# Properties predicted by machine learning for possibly hypothetical materials (not simulated directly)

With ML-HSE06, we obtain for SiSbSe [P212121] a predicted direct band gap of 2.03 eV.
With ML-HSE06, we obtain for Ag2InAlO4 [P-43m, no. 215] a predicted direct band gap of 1.87 eV.
With ML-HSE06, we obtain for Yb(OH)2Br [P21/m] a predicted direct band gap of 3.10 eV.
Calculations on Ag6CuF8 [C2/m, no. 12] with ML-r²SCAN yield a predicted direct band gap of 0.57 eV.
Calculations on Fr2Zr14Se2S35 [P42/n] with ML-r²SCAN+rVV10 yield a predicted direct band gap of 1.09 eV.
Calculations on KNpAs2 [C2/m, no. 12] with ML-r²SCAN yield a predicted direct band gap of 0.69 eV.
Calculations on RbGeON [Pna2_1, no. 33] with ML-HSE06 yield a predicted direct band gap of 4.21 eV.
With ML-r²SCAN, we obtain for Ti7BPt7F45 [P-1, no. 2] a predicted direct band gap of 1.28 eV.
With ML-HSE06, we obtain for Be3Ga6Sn3B2As14 [I-4, no. 82] a predicted direct band gap of 1.37 eV.
Calculations on (Se6)(Te3Se3) [R3, no. 146] with ML-HSE06 yield a predicted direct band gap of 1.47 eV.
Calculations on Sr3Mg3Te2O12 [Ia-3d, no. 230] with ML-r²SCANh yield a predicted direct band gap of 4.63 eV.
Calculations on NaCr7Cu7Se7O43 [Pnn2] with ML-HSE06 yield a predicted direct band gap of 2.07 eV.
Calculations on C13H11Cl2Br2Sb [P21/m] with ML-HSE06 yield a predicted direct band gap of 3.26 eV.
Calculations on Ac2O3 [Ia-3] with ML-PBEsol yield a predicted direct band gap of 2.76 eV.
With ML-HSE06, we obtain for YCaHfVO6 [P1, no. 1] a predicted direct band gap of 2.93 eV.
With ML-HSE06, we obtain for NaCTeO3F3 [R-3, no. 148] a predicted direct band gap of 5.77 eV.
With ML-r²SCAN+rVV10, we obtain for Na2TlMn2Cl7 [P1, no. 1] a predicted direct band gap of 3.87 eV.
Calculations on Rb2SiW3Se6S3 [P2_1/m, no. 11] with ML-HSE06 yield a predicted direct band gap of 1.96 eV.
Calculations on RbCs2In3F12 [R-3m, no. 166] with ML-r²SCAN yield a predicted direct band gap of 5.40 eV.
Calculations on CsCe2Gd2Tl3Se8 [P-3m1, no. 164] with ML-r²SCAN+rVV10 yield a predicted direct band gap of 0.76 eV.
With ML-HSE06, we obtain for PrAlBr6 [R-3] (remark: 4f levels left out) a predicted direct band gap of 4.58 eV.
With ML-r²SCAN+U, we obtain for MgCu7Ag9Mo10O48 [P1, no. 1] a predicted direct band gap of 0.41 eV.
Calculations on K2S [Fm-3m, no. 225] with ML-HSE06 yield a predicted direct band gap of 3.45 eV.
Calculations on Na4SrHg3F12 [Im-3, no. 204] with ML-HSE06 yield a predicted direct band gap of 4.19 eV.